Properties predicted by machine learning for real and hypothetical materials (not calculations).

With ML-r2SCAN+rVV10, we obtain for Ca(111) on KTaO3(110) (cubic perovskite structure) (remark: this method failed a lab check) an ideal work of separation (W_sep) of 1.75 J m-2.
Calculations on the TiN(001)–Ti-terminated 211 MAX-structured Ti2SnC(0001) interface with ML-r2SCAN+rVV10 (remark: this method failed a lab check) yield an ideal work of separation (W_sep) of 2.98 J m-2.
Calculations on Ni(111) on V2C(111) (ζ-Fe2N structure) with ML-r2SCAN+rVV10 (remark: this method failed a lab check) yield an ideal work of separation (W_sep) of 4.03 J m-2.
With ML-r2SCAN+rVV10, we obtain for the Na(110)–W5Si3-structured Mo5Si3(101) interface (remark: this method failed a lab check) an ideal work of separation (W_sep) of 1.43 J m-2.
Calculations on the Pd(111)–fluorite-structured CdF2(111) interface with ML-r2SCAN+rVV10 (remark: this method failed a lab check) yield an ideal work of separation (W_sep) of 0.83 J m-2.
With ML-r2SCAN+rVV10, we obtain for Sb(0001) on Nb-ended Nb2AlC(0001) (211 MAX structure) (remark: this method failed a lab check) an ideal work of separation (W_sep) of 2.14 J m-2.
With ML-r2SCAN+rVV10, we obtain for the Re(0001)–rock salt-structured KBr(001) interface (remark: this method failed a lab check) an ideal work of separation (W_sep) of 0.47 J m-2.
Calculations on Pd(111) on TiSi2(010) (C54 structure) with ML-r2SCAN+rVV10 (remark: this method failed a lab check) yield an ideal work of separation (W_sep) of 4.34 J m-2.
With ML-r2SCAN+rVV10, we obtain for the RuAl(110)–Ca-terminated orthorhombic perovskite-structured CaTiO3(010) interface (remark: this method failed a lab check) an ideal work of separation (W_sep) of 1.13 J m-2.
With ML-r2SCAN+rVV10, we obtain for the In(101)–rock salt-structured NaF(110) interface (remark: this method failed a lab check) an ideal work of separation (W_sep) of 0.42 J m-2.
Calculations on the Cu3Au(111)–ZrO2(−111) (baddeleyite type) interface with ML-r2SCAN+rVV10 (remark: this method failed a lab check) yield an ideal work of separation (W_sep) of 0.92 J m-2.
With ML-r2SCAN+rVV10, we obtain for the AgMg(110)–Ca-terminated orthorhombic perovskite-structured CaTiO3(010) interface (remark: this method failed a lab check) an ideal work of separation (W_sep) of 0.92 J m-2.